Sr₂VWO₆ (strontium vanadium tungsten oxide) [Pmm2] by ML-r2SCAN meta-GGA => shear modulus 90 GPa
YAlSe₃ (yttrium aluminum selenide) [Cm] by ML-r2SCAN+rVV10 => estimated band gap 1.57 eV
melt-quenched amorphous Y₂O₃–TiO₂ (42.9 mol% Y₂O₃, 57.1 mol% TiO₂) by an ML model of a learned potential => density 4.81 g/cm³
ZnAl6SiP8 [P3m1], (11-21) surface by ML-r2SCAN+rVV10 => ionization energy 5.58 eV
Mg8ZnN6 [P63/mcm] by ML-r2SCAN meta-GGA => electronic permittivity by r2SCAN 5.16
amorphous Si82Al11Ta7 oxide by ML-r2SCAN meta-GGA (remark: a learned potential made the glass) => estimated gap with tail states 4.26 eV
film of Cr(110) on Sn-terminated CaSnO₃(010) (orthorhombic perovskite type) by ML-r2SCAN+rVV10 (remark: this method failed a lab check) => work of separation 3.23 J/m²
melt-quenched amorphous Al₂O₃–Bi₂O₃–Ta₂O₅ (75 mol% Al₂O₃, 21 mol% Bi₂O₃, 4 mol% Ta₂O₅) by ML-r2SCAN+rVV10 (remark: a learned potential made the glass) => formation energy -2.82 eV/atom
YMgAu₂Si₂ (yttrium magnesium gold silicide) [P3̄m1], (0001) face by ML-r2SCAN meta-GGA => surface energy 1.04 J/m²
amorphous Si12S88 by ML-r2SCAN+D3 (remark: a learned potential made the glass) => formation energy -0.19 eV/atom
Ca₂HfTiO₆ (calcium hafnium titanium oxide) [R3], native titanium interstitial by ML-HSE06 hybrid DFT (remark: further charges may be stable) => transition level above valence band (+1/0) 4.63 eV
MnCuSn₂Ru₄ intermetallic [Fm3̄m] by ML-r2SCAN meta-GGA => bulk modulus 212 GPa
Ag₂GaTe₃ (silver gallium telluride) [Cc] by ML-r2SCAN meta-GGA => formation energy -0.20 eV per atom
BaTiTe₃ (barium titanium telluride) [P6₃/mmc] by ML-r2SCAN+rVV10 => estimated band gap 0.00 eV
Sb3Au2 [R-3] by ML-r2SCAN meta-GGA => plasma frequency 4.74 eV
ScPt(111) [Pm3̄m] contact to CaS(100) [Fm3̄m] by ML-r2SCAN+rVV10 with HSE06 band edges (remark: this method failed a lab check) => electron barrier 0.76 eV
film of Y(0001) on Al₂O₃(0001) (corundum structure) by ML-r2SCAN+rVV10 with HSE06 band edges => electron barrier 3.21 eV
NaNiPS₄ [I4/mcm], sodium on the nickel site by ML-HSE06 hybrid DFT (remark: further charges may be stable) => transition level above valence band (0/-1) 0.84 eV
Ru(0001)–1L PtS₂ interface by ML-r2SCAN+rVV10 => unrelaxed work of separation 2.04 J/m²
melt-quenched amorphous Ga₂₂B₂₂S₅₆ (at.%) by ML-r2SCAN+rVV10 (remark: a learned potential made the glass) => density 2.89 g/cm³
Na5Y4Si2Ge2O16F [R3] by ML-r2SCAN meta-GGA => shear modulus 47.9 GPa
AlV₄Se₈ (aluminum vanadium selenide) [F4̄3m], (1 1 0) face by ML-r2SCAN meta-GGA => surface energy 0.49 J/m²
Pd₃Ga intermetallic [Pm3̄m] by ML-r2SCAN meta-GGA => bulk modulus 174 GPa
ScCo₃Al₂ intermetallic [P4/mmm] by ML-r2SCAN meta-GGA => shear modulus 103 GPa